Estimates for ideal, clean interfaces

| crystal | theory | remark | work of separation [J/m²] |
|---|---|---|---|
| CuAu(101)/LaGaO3(010) (orthorhombic perovskite type) interface | estimated r2SCAN+rVV10 | this method failed a lab check: a work of adhesion's change between two substrates | 1.58 |
| Pmmn TaNi3(001) on P-6m2 GaSe(0001) | estimated r2SCAN+rVV10 | this method failed a lab check: work of separation | 1.04 |
| P6/mmm ScB2(10-11) on Pm-3m TbMg(100) | estimated r2SCAN+rVV10 | - | 2.6 |
| film of TmAu(100) (Pm-3m) on TaS3(10-1) (P2_1/m) | estimated r2SCAN+rVV10 | - | 2.61 |
| CuPd(110)/N-terminated TaN(10−12) (tungsten carbide structure) interface | estimated r2SCAN+rVV10 | this method has passed no lab check, and failed one on pairs that react | 2.14 |
| Mg(0001)/NiSi2(110) (fluorite type) interface | estimated r2SCAN+rVV10 | this method has passed no lab check, and failed one on pairs that react | 1.79 |
| film of K2PtS2(011) (Immm) on CaGeN2(110) (I-42d) | estimated r2SCAN+rVV10 | - | 0.45 |
| P6/mmm TaB2(10-11) on P63/mmc Ti2InN(10-10) | estimated r2SCAN+rVV10 | - | 1.72 |
| film of MoP2(010) (Cmc2_1) on Pb(111) (Fm-3m) | estimated r2SCAN+rVV10 | - | 1.14 |
| film of CrSb(0001) (P6_3/mmc) on CuMnAs(100) (P4/nmm) | estimated r2SCAN+rVV10 | - | 2.14 |
| CuAu(101)/N-terminated TaN(10−12) (tungsten carbide structure) interface | estimated r2SCAN+rVV10 | this method has passed no lab check, and failed one on pairs that react | 1.52 |
| film of TaN(100) (Fm-3m) on K2PdCl4(001) (P4/mmm) | estimated r2SCAN+rVV10 | this method failed a lab check: work of separation | 1.11 |